At the ML-r2SCAN+rVV10 level, a (20$\bar{1}$)-oriented Cs$_2$Ge$_2$S$_5$ surface in C2/c, monoclinic shows a valence band maximum below the vacuum level of 5.19 eV.

According to ML-DFT-r2SCAN, a (102)-oriented MgBe$_3$Te$_4$ surface in I$\bar{4}$2m, tetragonal has a valence band maximum below the vacuum level of 5.71 eV.

According to ML-r2SCAN+rVV10, a (001)-oriented C$_{10}$H$_{15}$AuClOP surface in P$\bar{1}$, triclinic has a valence band maximum below the vacuum level of 5.64 eV.

At the ML-DFT-r2SCAN level, a (0001)-oriented MgAl$_3$SbO$_8$ surface in R$\bar{3}$m, rhombohedral shows a valence band maximum below the vacuum level of 6.07 eV.

At the ML-r2SCAN+rVV10 level, the (100) surface of Si29Te in I-4 shows a valence band maximum below the vacuum level of 4.91 eV.

According to ML-r2SCAN+rVV10, a (001)-oriented Sb$_2$Se$_2$S surface in Pnma, orthorhombic has a valence band maximum below the vacuum level of 5.47 eV.

At the ML-DFT-r2SCAN level, a (010)-oriented Li$_2$HgSiSe$_4$ surface in Cc, monoclinic shows a valence band maximum below the vacuum level of 6.00 eV.

At the ML-DFT-r2SCAN level, a (110)-oriented Sr$_3$Ta$_2$Te$_8$ surface in C2/c, monoclinic shows a valence band maximum below the vacuum level of 4.84 eV.

According to ML-DFT-r2SCAN, a (11$\bar{1}$)-oriented Ni$_2$GeO$_4$ surface in C2/m, monoclinic has a valence band maximum below the vacuum level of 5.68 eV.

According to ML-DFT-r2SCAN, a (011)-oriented Na$_2$Fe$_2$Ru$_2$O$_9$ surface in Pbcn, orthorhombic has a valence band maximum below the vacuum level of 5.05 eV.

At the ML-DFT-r2SCAN level, a (110)-oriented NdAsO$_4$ surface in I4$_1$/a, tetragonal (remark: 4f levels left out) shows a valence band maximum below the vacuum level of 6.91 eV.

At the ML-DFT-r2SCAN level, a (001)-oriented LiGaSe$_2$ surface in I4/m, tetragonal shows a valence band maximum below the vacuum level of 6.06 eV.

According to ML-DFT-r2SCAN, a (001)-oriented Mg$_3$ZrO$_5$ surface in Pmma, orthorhombic has a valence band maximum below the vacuum level of 6.25 eV.

At the ML-r2SCAN+rVV10 level, the (11-1) surface of P2Se3 in P21/c shows a valence band maximum below the vacuum level of 5.68 eV.

At the ML-DFT-r2SCAN level, a (110)-oriented YMoN$_3$ surface in C2/c, monoclinic shows a valence band maximum below the vacuum level of 5.43 eV.

At the ML-DFT-r2SCAN level, a (1110)-oriented ScGe$_2$TaO$_8$ surface in I$\bar{4}$m2, tetragonal shows a valence band maximum below the vacuum level of 7.43 eV.

According to ML-DFT-r2SCAN, a (11$\bar{2}$0)-oriented Ca$_4$OS$_3$ surface in R3m, rhombohedral has a valence band maximum below the vacuum level of 4.82 eV.

According to ML-DFT-r2SCAN, a (10$\bar{1}$0)-oriented CuScO$_2$ surface in P6$_3$/mmc, hexagonal has a valence band maximum below the vacuum level of 4.96 eV.

At the ML-DFT-r2SCAN level, the (0001) surface of Na2RuSbO6 in R-3 shows a valence band maximum below the vacuum level of 4.63 eV.

According to ML-r2SCAN+rVV10, a (001)-oriented BeAl$_2$S$_4$ surface in Pnma, orthorhombic has a valence band maximum below the vacuum level of 6.86 eV.

According to ML-DFT-r2SCAN, a (213)-oriented Ba$_{16}$Ag$_8$Sc$_7$AlO$_{32}$ surface in I4/mmm, tetragonal has a valence band maximum below the vacuum level of 3.42 eV.

According to ML-r2SCAN+rVV10, a (01$\bar{1}$2)-oriented Cs$_2$PbSnTe$_4$ surface in R3m, rhombohedral has a valence band maximum below the vacuum level of 4.29 eV.

At the ML-r2SCAN+rVV10 level, a (010)-oriented MnTi$_7$O$_{16}$ surface in Pmm2, orthorhombic shows a valence band maximum below the vacuum level of 7.45 eV.

According to ML-r2SCAN+rVV10, a (110)-oriented SiSeS surface in I2$_1$2$_1$2$_1$, orthorhombic has a valence band maximum below the vacuum level of 6.21 eV.

According to ML-DFT-r2SCAN, a (11$\bar{2}$)-oriented Ba$_3$Cd$_2$Ge$_2$N$_6$ surface in C2/m, monoclinic has a valence band maximum below the vacuum level of 3.20 eV.

At the ML-r2SCAN+rVV10 level, a (100)-oriented TlYTeSe surface in F$\bar{4}$3m, cubic shows a valence band maximum below the vacuum level of 4.45 eV.

According to ML-DFT-r2SCAN, a (10$\bar{1}$)-oriented CeY$_6$Zr$_{11}$N$_{22}$ surface in C2/m, monoclinic has a valence band maximum below the vacuum level of 3.95 eV.

At the ML-r2SCAN+rVV10 level, a (001)-oriented kagome-staircase Ni$_3$V$_2$O$_8$ surface shows a valence band maximum below the vacuum level of 6.53 eV.

According to ML-r2SCAN+rVV10, the (0001) surface of LaTa3S6 in P6322 has a valence band maximum below the vacuum level of 1.94 eV.

At the ML-DFT-r2SCAN level, the (113̄) surface plane of monoclinic B₈CuDy₂O₁₆ in P2₁/c (remark: 4f levels left out) shows a valence band maximum below the vacuum level of 6.40 eV.

At the ML-r2SCAN+rVV10 level, a (1$\bar{1}$1)-oriented C$_4$H$_{16}$B$_5$NO$_{11}$ surface in P1, triclinic shows a valence band maximum below the vacuum level of 6.48 eV.

At the ML-r2SCAN+rVV10 level, a (0001)-oriented Li$_2$Sr$_4$Sn$_7$Si$_4$S$_{14}$ surface in P$\bar{3}$m1, trigonal shows a valence band maximum below the vacuum level of 4.55 eV.